Formula	Theory	Interfacial dipole shift [eV]
AlGaAs₂(112) [zincblende (110)]/Ba₂CaWO₆(112) interface	ML-r²SCAN+rVV10	1.87